Machine-learning estimates, not calculations

Task: estimate the ML-predicted r2SCAN+rVV10 result for the Pt$_2$B (10$\bar{1}$0)/SrHg (100) interface.
Answer: work of separation 2.64 J/m²

Task: estimate the ML-predicted r2SCAN+rVV10 result for the tantalum (111)/BaAg$_2$ (011) interface.
Answer: work of separation 1.89 J/m²